Calculated results with some random noise added

| crystal | space group | case | theory | remark | result |
|---|---|---|---|---|---|
| InGaZnO4 (indium gallium zinc oxide) | P2/m | N_O-Va_In pair, an ordered alloy | approximate HSE06 | N_O–v_In(+2) may not be converged; the host may rearrange around N_O(+2); the host may rearrange around v_In(0) | binding energy (positive if they attract) (N_O(+2) + v_In(0) → N_O–v_In(+2)) 6.25 eV |
| wurtzite AlN | P63mc | Mg on Al's site next to Zr on Al's site | approximate HSE06 | - | binding energy (positive if they attract) (Mg_Al(0) + Zr_Al(+1) → Mg_Al–Zr_Al(+1)) 0.37 eV |
| baddeleyite (ZrO2) | - | Mg_Zr-N_O pair | approximate HSE06 | - | binding energy (positive if they attract) (Fermi level at the conduction band's bottom) -0.68 eV |
| zinc-blende CdTe | F-43m | Cl on Te's site next to a vacancy of Cd | approximate HSE06 | - | binding energy (positive if they attract) (between neutral defects) 1.86 eV |
| HfSiO4 | I41/amd | N on O's site next to Ti on Hf's site | approximate HSE06 | N_O–Ti_Hf(+5) may not be converged; the host may rearrange around N_O–Ti_Hf(+5); N_O(+5) may not be converged; the host may rearrange around N_O(+5) | binding energy (positive if they attract) (Fermi level at the valence band's top) 0.4 eV |
| 4H-SiC | P63mc | As on Si's site next to a vacancy of C | approximate HSE06 | - | binding energy (positive if they attract) (As_Si(+1) + v_C(-2) → As_Si–v_C(-1)) 2.73 eV |
| hexagonal La2O3 | P-3m1 | Hf_La-Zr_La pair | approximate HSE06 | - | binding energy (positive if they attract) (Hf_La(-1) + Zr_La(-1) → Hf_La–Zr_La(-2)) 0.36 eV |
| InP (indium phosphide) | - | P_In-S_P pair | approximate HSE06 | - | binding energy (positive if they attract) (P_In(0) + S_P(+1) → P_In–S_P(+1)) 1.29 eV |
| α-quartz SiO2 | P3221 | C_O-C_Si pair | approximate HSE06 | - | binding energy (positive if they attract) (C_O(+2) + C_Si(0) → C_O–C_Si(+2)) 3.53 eV |
| rutile SnO2 | - | Al_Sn-N_O pair | approximate HSE06 | Al_Sn–N_O(+3) has rearranged away from the named sites; N_O(+4) may not be converged; the host may rearrange around N_O(+4) | binding energy (positive if they attract) (Al_Sn(-1) + N_O(+4) → Al_Sn–N_O(+3)) 4.03 eV |
| HfZrO4 | Pc | Ta on Hf's site next to Y on Zr's site, an ordered alloy | approximate HSE06 | - | binding energy (positive if they attract) (Ta_Hf(+1) + Y_Zr(0) → Ta_Hf–Y_Zr(+1)) 0.25 eV |
| diamond cubic Si | Fd-3m | Ge on Si's site next to Sn on Si's site | approximate HSE06 | - | binding energy (positive if they attract) (Fermi level at mid-gap) -0.14 eV |
| monoclinic HfO2 | - | W_Hf-Va_O pair | approximate HSE06 | some electrons of W_Hf–v_O(-3) may be the host's own; some electrons of W_Hf(-3) may be the host's own | binding energy (positive if they attract) (Fermi level at the conduction band's bottom) 2.11 eV |
| ZnTe (zinc telluride) | - | N_Te-P_Te pair | approximate HSE06 | the host may rearrange around N_Te–P_Te(+2) | binding energy (positive if they attract) (N_Te(-1) + P_Te(-1) + 4 h⁺ → N_Te–P_Te(+2)) 0.91 eV |
| 2H-WSe2 | - | Ta_W-Va_W pair | approximate HSE06 | - | binding energy (positive if they attract) (Ta_W(-1) + v_W(-1) → Ta_W–v_W(-2)) 0.13 eV |
| zinc-blende GaAs | F-43m | C on As's site next to a vacancy of Ga | approximate HSE06 | C_As–v_Ga can rearrange into a lower defect; v_Ga can rearrange into a lower defect | binding energy (positive if they attract) (C_As(-1) + v_Ga(-1) → C_As–v_Ga(-2)) -0.37 eV |
| zinc-blende ZnS | F-43m | Na_Zn-Va_S pair | approximate HSE06 | - | binding energy (positive if they attract) (Fermi level at the conduction band's bottom) 0.2 eV |
| C | Fd-3m | Ge_C-C_i pair | approximate HSE06 | - | binding energy (positive if they attract) (Ge_C(0) + C_i(0) → Ge_C–C_i(0)) 1.45 eV |
| anatase TiO2 | I41/amd | Nb on Ti's site next to a vacancy of Ti | approximate HSE06 | the host may rearrange around Nb_Ti–v_Ti(0); the host may rearrange around v_Ti(0) | binding energy (positive if they attract) (between neutral defects) 1.66 eV |
| GaP (gallium phosphide) | - | Cd_Ga-Va_Ga pair | approximate HSE06 | Cd_Ga–v_Ga can rearrange into a lower defect; v_Ga can rearrange into a lower defect | binding energy (positive if they attract) (Cd_Ga(-1) + v_Ga(-2) → Cd_Ga–v_Ga(-3)) -0.34 eV |
| diamond-cubic Ge | Fd-3m | Bi on Ge's site next to P on Ge's site | approximate HSE06 | - | binding energy (positive if they attract) (between neutral defects) 0.49 eV |
| beta-Si3N4 | - | Ti_Si-H_i pair | approximate HSE06 | - | binding energy (positive if they attract) (between neutral defects) 1.08 eV |
| ZnO (zinc oxide) | - | N_O-N_O pair | approximate HSE06 | - | binding energy (positive if they attract) (N_O(+1) + N_O(+1) → N_O–N_O(+2)) 3.4 eV |
| tetragonal GeO2 | - | Al_Ge-As_Ge pair | approximate HSE06 | - | binding energy (positive if they attract) (between neutral defects) 3.8 eV |
| GaN (gallium nitride) | - | Cd_Ga-H_i pair | approximate HSE06 | - | binding energy (positive if they attract) (between neutral defects) 3.78 eV |
| alpha-Al2O3 | - | C_O-Si_Al pair | approximate HSE06 | - | binding energy (positive if they attract) (C_O(-1) + Si_Al(+1) → C_O–Si_Al(0)) 1.47 eV |
| alpha-SnO | P4/nmm | In on Sn's site next to a vacancy of O | approximate HSE06 | - | binding energy (positive if they attract) (Fermi level at the valence band's top) 0.47 eV |
| bixbyite Sc2O3 | - | Mg_Sc-Va_Sc pair | approximate HSE06 | - | binding energy (positive if they attract) (between neutral defects) 0.9 eV |
| c-BN | - | Be_B-Va_N pair | approximate HSE06 | Be_B–v_N(-2) has rearranged away from the named sites; v_N can rearrange into a lower defect | binding energy (positive if they attract) (Be_B(-1) + v_N(-1) → Be_B–v_N(-2)) 0.08 eV |
| beta-Ga2O3 | - | N_O-N_O pair | approximate HSE06 | - | binding energy (positive if they attract) (Fermi level at the conduction band's bottom) -0.27 eV |
| rhombohedral perovskite AlLaO3 | - | Hf_Al-N_O pair | approximate HSE06 | Hf_Al–N_O(+4) has rearranged away from the named sites; Hf_Al–N_O(+4) may not be converged | binding energy (positive if they attract) (Hf_Al(+1) + N_O(+3) → Hf_Al–N_O(+4)) -0.33 eV |